Machine-learning estimates, not calculations

At the ML-estimated r2SCAN+rVV10 level, TiRe(100) on top of SrHg(111) shows an interfacial work of separation of 2.42 J/m^2. According to ML-estimated r2SCAN+rVV10, Pa(101) on top of SrO(100) (remark: this method failed a lab check: work of separation) has an interfacial work of separation of 1.96 J/m^2. According to ML-estimated r2SCAN+rVV10, Pd3Te2(010) on top of Au(111) has an interfacial work of separation of 1.82 J/m^2. At the ML-estimated r2SCAN+rVV10 level, Ti3AlC2(0001) on top of Ba3Nb2O8(0001) (remark: this method failed a lab check: work of separation) shows an interfacial work of separation of 0.45 J/m^2. According to ML-estimated r2SCAN+rVV10, LaZn(110) on top of Nb3Te(110) has an interfacial work of separation of 3.2 J/m^2. At the ML-estimated r2SCAN+rVV10 level, Pt(100) on top of Bi2Al4O9(001) (remark: this method failed a lab check: work of separation) shows an interfacial work of separation of 1.03 J/m^2. According to ML-estimated r2SCAN+rVV10, tetragonal MoO2(100) on top of SrS(100) (remark: this method failed a lab check: work of separation) has an interfacial work of separation of 0.61 J/m^2. At the ML-estimated r2SCAN+rVV10 level, Nb3Te(110) on top of c-BN(110) (remark: this method failed a lab check: work of separation) shows an interfacial work of separation of 2.36 J/m^2. At the ML-estimated r2SCAN+rVV10 level, Cmcm BaPd(010) on Fddd TiSi2(111) shows an interfacial work of separation of 1.45 J/m^2. According to ML-estimated r2SCAN+rVV10, Cmcm SnSe(010) on I41/amd ThSiO4(110) has an interfacial work of separation of 0.42 J/m^2. At the ML-estimated r2SCAN+rVV10 level, AlB2(10-11) on top of TiW(100) [bcc (100)] shows an interfacial work of separation of 3.92 J/m^2. At the ML-estimated r2SCAN+rVV10 level, Fm-3m Cu(100) on I-42d AgGaSe2(101) (remark: this method failed a lab check: work of separation) shows an interfacial work of separation of 1.49 J/m^2. According to ML-estimated r2SCAN+rVV10, Pmmn CuTe(001) on P-62m Pd2Si(10-10) has an interfacial work of separation of 0.94 J/m^2. According to ML-estimated r2SCAN+rVV10, Zn(0001) on top of ZnF2(110) (remark: this method failed a lab check: work of separation) has an interfacial work of separation of 0.58 J/m^2. At the ML-estimated r2SCAN+rVV10 level, MgAu(100) on top of Hf(0001) shows an interfacial work of separation of 3.39 J/m^2. According to ML-estimated r2SCAN+rVV10, Zr9S2(001) on top of TaAs(001) has an interfacial work of separation of 4.49 J/m^2. According to ML-estimated r2SCAN+rVV10, NaBr(100) on top of PbCl2(100) has an interfacial work of separation of 0.19 J/m^2. According to ML-estimated r2SCAN+rVV10, RbBr(110) on top of SiC2N4(110) has an interfacial work of separation of 0.26 J/m^2. At the ML-estimated r2SCAN+rVV10 level, Pna21 CdP2(100) on P21/m PbTi3O7(100) shows an interfacial work of separation of 0.64 J/m^2. According to ML-estimated r2SCAN+rVV10, VB(010) on top of NbAs(101) has an interfacial work of separation of 3.92 J/m^2. At the ML-estimated r2SCAN+rVV10 level, P4/nmm PrOCl(001) on Pbca PdSe2(001) shows an interfacial work of separation of 0.42 J/m^2. At the ML-estimated r2SCAN+rVV10 level, BaSiF6(11-20) on top of BaS3(100) shows an interfacial work of separation of 0.34 J/m^2. At the ML-estimated r2SCAN+rVV10 level, P63/mmc Ta2GaC(0001) on Im-3m Na(111) shows an interfacial work of separation of 1.66 J/m^2. According to ML-estimated r2SCAN+rVV10, Sc3InN(110) on top of Ag2SiS3(001) (remark: this method failed a lab check: work of separation) has an interfacial work of separation of 2.05 J/m^2. At the ML-estimated r2SCAN+rVV10 level, CoSn(0001) on top of Bi(0001) shows an interfacial work of separation of 1.39 J/m^2. According to ML-estimated r2SCAN+rVV10, InGaAs2(001) [zincblende (100)] on top of BaZrO3(100) has an interfacial work of separation of 1.25 J/m^2. According to ML-estimated r2SCAN+rVV10, NbRh3(111) on top of Y3Ge4(001) has an interfacial work of separation of 3.2 J/m^2. At the ML-estimated r2SCAN+rVV10 level, R-3m B13C2(0001) on Fm-3m Ac(100) shows an interfacial work of separation of 2.96 J/m^2. According to ML-estimated r2SCAN+rVV10, Co(0001) on top of NbB(010) (remark: this method has passed no lab check, and failed one on pairs that react) has an interfacial work of separation of 4.4 J/m^2. According to ML-estimated r2SCAN+rVV10, I4/mmm ZrAl3(001) on Pnma NiSi(111) has an interfacial work of separation of 3.58 J/m^2. According to ML-estimated r2SCAN+rVV10, PtCoO2(0001) on top of trigonal GeO2(10-11) (remark: this method failed a lab check: work of separation) has an interfacial work of separation of 3.92 J/m^2. At the ML-estimated r2SCAN+rVV10 level, Nb2O5(100) on top of CaCl2(110) shows an interfacial work of separation of 0.65 J/m^2.